Throughout this document, values are a machine-learned model's estimates of what the named functional would produce, not calculations or measurements. Some random noise has been added.

Turning to the chromium interstitial sitting between the Ga (α-gallium) film and the Ge(100) surface (remark: an idealized interface), the ML-predicted r2SCAN segregation energy per dopant atom amounts to -1.9 eV.
The ML-predicted HSE06 value of the binding energy (positive if they attract) (between neutral defects) for titanium at an interstitial site neighboring a chromium dopant on a hafnium site in ferroelectric orthorhombic hafnium oxide is 6.0 eV.
If ML-predicted r2SCAN is used for arsenic substituting for Si at the buried interface of La-covered Si(111) (remark: an idealized interface), the resulting interfacial segregation energy (energy at the preferred interface site, taking the semiconductor interior as zero) is -0.5 eV.
In the case of the defect in diamond-cubic Ge (Fd-3m) made by adding one tantalum atom in an interstitial position to the Be3V cluster, the attachment energy (one extra neutral interstitial joining a neutral cluster, positive if bound) from ML-predicted HSE06 is 2.43 eV.
Evaluating the binding energy (positive if they attract) (between neutral defects) for interstitial Cu next to interstitial S in zinc-blende ZnS (F-43m) with ML-predicted HSE06 gives 2.1 eV.
ML-predicted HSE06 | interstitial Mo next to interstitial Nb in rhombohedral LaAlO3 | binding energy (neutral defects, energy cost of separating the pair) | 2.5 eV
In the case of the Se_F-Alᵢ associate in cubic CaF₂, the association energy for neutral pair from neutral constituents (> 0 is attractive) from ML-predicted HSE06 is 6.0 eV.
For ScIr on Si(111) with manganese at an interstitial site at the interface (remark: an idealized interface), we find the ML-predicted r2SCAN best-site segregation energy (interface minus semiconductor interior) to be about -2.2 eV.
When Zn at an interstitial site neighboring Ni at an interstitial site (Zn_i–Ni_i) in rutile titanium dioxide is treated with ML-predicted HSE06, the binding energy of the complex (neutral defects, isolated defects minus complex) is -0.6 eV.
If ML-predicted r2SCAN is used for Pd(001)/ZrO2(110) (polar orthorhombic hafnia type) with 0.62 ML of silicon between film and substrate (remark: not checked against measurements), the resulting relaxed adhesion energy (work per area to split the interface, minimized over which surface keeps the impurity) is about 1.4 J/m^2.
The table lists the ML-predicted r2SCAN dopant segregation energy (best interface site relative to the semiconductor interior, negative if the interface is preferred) for substitutional beryllium on the Si site at the Si(100) face beneath a layer of WSi2 (remark: an idealized interface) as -1.18 eV.
In the case of C on O's site next to interstitial N in wurtzite BeO (P63mc), the binding energy (positive if they attract) (between neutral defects) from ML-predicted HSE06 is 7.2 eV.
For the segregation energy per dopant atom of a-TiO2 on Si(100) with one nickel atom in an interstitial position at the interface (remark: an idealized interface; a learned potential made the glass), ML-predicted r2SCAN yields about -0.2 eV.
[ML-predicted r2SCAN] The separation energy per unit area (after relaxation, impurity kept on the side that minimizes the energy) for a layer of Co(0001) on a substrate of HfO2(001) (tetragonal zirconia type) with nitrogen at 3.9 atoms per nm² sandwiched between them (remark: not checked against measurements) is 1.30 J/m^2.
With the ML-predicted r2SCAN functional, the minimum segregation energy (interface minus semiconductor interior, at the most favourable site) for tin occupying one Si site at the interface between Ti3Ir and Si(110) (remark: an idealized interface) works out to -0.2 eV.
ML-predicted r²SCAN+rVV10 puts the work of separation (relaxed separated slabs minus the joined interface, per unit area, with the impurity on its preferred side) for a film of Nb(110) on anti-CdI2-structured Ta2C(01-11) with a sheet density of 9.2e14 manganese atoms per cm² at the interface (remark: this method has passed no lab check, and failed one on pairs that react) at 4.8 J/m^2.
Estimated interfacial dopant segregation energy for the chlorine interstitial where RuO2 meets Si(110) (remark: an idealized interface) (ML-predicted r2SCAN): -4.6 eV.
